{"formula": "Mg₃Ta electrode on amorphous HfSiO₄", "xc": "ML-r2SCAN meta-GGA", "remark": "a learned potential made the glass; this method failed a lab check", "effective workfunction Φ_eff [eV]": 3.68}
{"formula": "Lu3Hf on amorphous Al2O3", "xc": "ML-r2SCAN meta-GGA", "remark": "a learned potential made the glass; this method failed a lab check", "effective workfunction Φ_eff [eV]": 3.41}
{"formula": "Au₃Ba electrode on amorphous ZrO₂, interfacial oxygen 7 nm⁻²", "xc": "ML-r2SCAN meta-GGA", "remark": "a learned potential made the glass; this method failed a lab check", "effective workfunction Φ_eff [eV]": 4.69}
{"formula": "crystalline Zr3TiN4 on amorphous HfO2", "xc": "ML-r2SCAN meta-GGA", "remark": "a learned potential made the glass; this method failed a lab check", "effective workfunction Φ_eff [eV]": 3.45}
{"formula": "largely disordered CoIr on amorphous HfO2", "xc": "ML-r2SCAN meta-GGA", "remark": "a learned potential made the glass; this method failed a lab check", "effective workfunction Φ_eff [eV]": 4.77}
{"formula": "crystalline Ti3Tc on amorphous ZrO2 with 7 O/nm² between them", "xc": "ML-r2SCAN meta-GGA", "remark": "a learned potential made the glass; this method failed a lab check", "effective workfunction Φ_eff [eV]": 3.61}
{"formula": "crystalline Ca₃Hf electrode on amorphous Al₂O₃, interfacial oxygen 2 nm⁻²", "xc": "ML-r2SCAN meta-GGA", "remark": "a learned potential made the glass; this method failed a lab check", "effective workfunction Φ_eff [eV]": 3.21}
{"formula": "Tl₃In electrode on amorphous Al₂O₃, interfacial oxygen 4.5 nm⁻²", "xc": "ML-r2SCAN meta-GGA", "remark": "a learned potential made the glass; this method failed a lab check", "effective workfunction Φ_eff [eV]": 4.87}
{"formula": "crystalline TaZrN₂ electrode on amorphous HfO₂, interfacial oxygen 7 nm⁻²", "xc": "ML-r2SCAN meta-GGA", "remark": "a learned potential made the glass; this method failed a lab check", "effective workfunction Φ_eff [eV]": 4.37}
{"formula": "crystalline Mo₃WN₄ electrode on amorphous HfO₂, interfacial oxygen 4.5 nm⁻²", "xc": "ML-r2SCAN meta-GGA", "remark": "a learned potential made the glass; this method failed a lab check", "effective workfunction Φ_eff [eV]": 4.97}
{"formula": "crystalline Hf₃NbN₄ electrode on amorphous HfO₂, interfacial oxygen 2 nm⁻²", "xc": "ML-r2SCAN meta-GGA", "remark": "a learned potential made the glass; this method failed a lab check", "effective workfunction Φ_eff [eV]": 3.76}
{"formula": "Mn₃Bi electrode on amorphous SiO₂", "xc": "ML-r2SCAN meta-GGA", "remark": "a learned potential made the glass; this method failed a lab check", "effective workfunction Φ_eff [eV]": 4.24}